Machine-learning estimates for possibly hypothetical materials (not simulated directly).

* P-4m2 InGaSb₂(001) [zincblende (100)] with a Fm-3m SnTe(110) overlayer: ML-r2SCAN+rVV10 (remark: this method failed a lab check) interface separation energy 0.7 J m⁻²
* BiTlTe₃ [R3c], temperature: 300: ML-r2SCAN meta-GGA isotopically pure average lattice thermal conductivity at 300 K (r2SCAN, BTE) 0.4 W m-1 K-1
* NbKO₃(011) [Pnma]: ML-r2SCAN meta-GGA VBM depth below vacuum 5.6 eV
* Pnma Ca₂Ge(100)/Fm-3m K₂PdCl₆(111) heterointerface: ML-r2SCAN+rVV10 with HSE06 band edges valence band offset (Ca₂Ge relative to K₂PdCl₆) 1.9 eV
* InAlAs (43.75% In)–GaSb heterointerface, (001) orientation, at the in-plane lattice constant of InP: ML-HSE06 + SOC (remark: this method failed a lab check) conduction band offset (GaSb relative to In₀.₄₃₇₅Al₀.₅₆₂₅As) 0.3 eV
* Ta2VRu [Fm-3m]: ML-r2SCAN meta-GGA resistivity ρ at 300 K 13 μΩ·cm
* HfLuZrOx glass (Hf:Lu:Zr = 68:18:14): ML-r2SCAN with HSE06's shift (remark: a learned potential made the glass; this method failed a lab check) estimated Tauc-plot optical bandgap 5.4 eV
* Pca2₁ HfO₂(110) with a P-3m1 PdTe₂(0001) overlayer: ML-r2SCAN+rVV10 (remark: this method failed a lab check) interface separation energy 0.6 J m⁻²
* Zr in Pt at 700 K: ML-r2SCAN meta-GGA Gibbs free energy of grain boundary segregation -0.2 eV
* IrRh–a-ZrO₂ interface: ML-r2SCAN meta-GGA (remark: a learned potential made the glass; this method failed a lab check) effective workfunction Φ_eff 4.8 eV
* Ni₃CuCo₄La₃As₈ [Cmme], single Co ↔ Ni site swap, charge: 0: ML-r2SCAN meta-GGA ΔE for site exchange of a nearby atom pair 0.2 eV
* Pnma LaCrO3(001) on Cc Cu2GeSe3(010): ML-r2SCAN+rVV10 with HSE06 band edges valence band offset (LaCrO₃ relative to Cu₂GeSe₃) -2.1 eV
* BeGeAsP [Cc]: ML-r2SCAN meta-GGA (remark: without LO-TO splitting) highest optical phonon frequency at Γ 578 cm-1
* F-43m ZnTe(110) with a P-6m2 WC(10-10) overlayer: ML-r2SCAN+rVV10 (remark: this method failed a lab check) interface separation energy 0.9 J m⁻²
* monolayer HfS2 on TiSe2: ML-r2SCAN+rVV10 with HSE06 band edges (remark: this method failed a lab check) n-SBH 0.6 eV
* amorphous As37Ge14S29Se20: ML-r2SCAN+D3 (remark: a learned potential made the glass) estimated electronic band gap ignoring tail states 1.8 eV
* GaAs–Si heterointerface, (001) orientation, at the in-plane lattice constant of Si₀.₃₄₃₇₅Ge₀.₆₅₆₂₅: ML-HSE06 + SOC (remark: this method failed a lab check) conduction band offset (Si relative to GaAs) -0.6 eV
* GaMnBi₂O₆ [P-1]: ML-r2SCAN+U and HSE06 static dielectric constant κ 47
* Fe₃CuLa(112) [I4mm]: ML-r2SCAN meta-GGA γ_surf 1.4 J m⁻²
* P2₁/c Ba₃P₁₄(010)/P-3m1 BaMg₂P₂(0001) heterointerface: ML-r2SCAN+rVV10 with HSE06 band edges valence band offset (Ba₃P₁₄ relative to BaMg₂P₂) -1.0 eV
* PdIrLa [Imma]: ML-r2SCAN meta-GGA orientation-averaged linear expansion coefficient α(300 K) 10 10⁻⁶/K
* Al-Si-Sc-O-N glass (cation ratio Al:Si:Sc = 70:19:11, N/(N+O) = 0.33): ML-r2SCAN meta-GGA (remark: a learned potential made the glass) form. energy -2.5 eV per atom
* Zn₈TeSe₇ [F-43m], Sb(Te), growth conditions giving the lowest defect formation energy: ML-r2SCAN with HSE06 band edges (remark: further charges may be stable) defect formation energy at mid-gap 0.7 eV
* monolayer PtS2 on Y(10-10): ML-r2SCAN+rVV10 energy per unit area to separate the interface into unrelaxed slabs 5.8 J m⁻²